compound	symmetry	case	method	remark	result
MgPdNi	Cmmm	-	ML-r²SCAN	-	rigidity modulus 53 GPa
Ba3Mg11Zn2Ga7	R3	-	ML-r²SCAN	-	bulk modulus B0 41.8 GPa
amorphous SiO2/HfO2 interface modified by an oxide layer of 50 at.% Ce and 50 at.% V on a cation basis	-	-	ML-r²SCAN	a learned potential made the glass; this method failed a lab check; the HfO2 is largely crystalline	ΔVth -0.439 V
Na3CrOS3(311) surface	Cmc21	from the bulk band edges	ML-r²SCAN	-	E_vac − E_VBM 4.67 eV
C2WO6	P2/c	-	ML-r²SCAN	-	bulk modulus B0 24.8 GPa
BiV7O12	C2/m	(100) surface	an ML model of the study of adsorption in HSE06 (starting from r2SCAN's structures)	-	OH adsorption energy (HSE06) -0.71 eV
non-crystalline InAsSe (atomic ratio In:As:Se = 30:18:52)	-	-	ML-r²SCAN	a learned potential made the glass	zero-frequency dielectric constant 17.7
K3Ra2UO6	P3	-	ML-r2SCAN+U	-	effective mass of electrons 1.23 m₀
Au(110)/BiOI monolayer contact	-	-	ML-r2SCAN+rVV10 with HSE06 band edges	this method failed a lab check	n-type Schottky barrier -0.40 eV
Ni2ZrGe	Cmcm	-	ML-r²SCAN	-	predicted energy band gap 0.00 eV
RbBaSnNbO6	F-43m	-	ML-r²SCAN	-	formation energy -2.61 eV atom⁻¹
ZnSe1−xTex (x = 0.625)/In0.0625Al0.1875Ga0.75As0.75Sb0.25 heterojunction (substrate: InP(001))	-	-	ML-HSE06+SOC	this method failed a lab check	valence band offset of ZnSe0.375Te0.625 with respect to In0.0625Al0.1875Ga0.75As0.75Sb0.25 -0.46 eV
ZnCl2(110)/La2O2S(0001) stack	-	-	ML-r2SCAN+rVV10 with HSE06 band edges	-	valence band offset of ZnCl2 with respect to La2O2S -1.75 eV
MgO2H2(0001) covered by MgF2(100)	-	-	ML-r2SCAN+rVV10	this method failed a lab check	work per unit area to separate the interface into two free surfaces 0.19 J/m2
Nd3Gd2Mg15Pt10	Imm2	-	ML-r²SCAN	-	rigidity modulus 33.5 GPa
amorphous Ca51Si49 oxynitride with 7% N	-	-	ML-r²SCAN	a learned potential made the glass	zero-frequency dielectric constant 9.4
amorphous SiO2/HfO2 interface modified by an oxide layer of 50 at.% Dy and 50 at.% Li on a cation basis	-	-	ML-r²SCAN	a learned potential made the glass; this method failed a lab check; the HfO2 is largely crystalline	ΔVth -0.677 V
SrGa2Sb2	P2/m	aluminum at the strontium position, at the chemical potential limit most favorable to the defect	ML-r2SCAN+rVV10 with HSE06 band edges	further charges may be stable	formation energy with the Fermi level at midgap 1.42 eV
Rb2Si9At2Ru6	Pmn21	interstitial ruthenium diffusion, path: the easiest	ML-HSE06 on a learned potential's paths	-	migration energy 1.30 eV
NbB2 on AlGaN2(0001)	-	-	ML-r²SCAN	-	interfacial energy per unit area (γ_int) 0.28 J/m2
LiBa4As3O12	Im-3m	-	ML-r²SCAN	-	static dielectric constant 27.7
InSn4(011) surface	Immm	-	an ML model of the study of adsorption in HSE06 (starting from r2SCAN's structures)	-	E_ads(H) from HSE06 0.40 eV
monolayer SnO on NiTe2	-	-	ML-r2SCAN+rVV10	-	unrelaxed work of adhesion 0.26 J/m2
Fm-3m NiO(100) on Pnma ThSe2(100)	-	-	ML-r2SCAN+rVV10	this method failed a lab check	work per unit area to separate the interface into two free surfaces 0.59 J/m2